Estimates from a network trained on simulations for known or invented materials (not simulated directly).

ML-r2SCAN with HSE06's shift run on amorphous Y36Te36La28 oxide (remark: a learned potential made the glass; this method failed a lab check) finished: predicted Tauc gap = 3.86 eV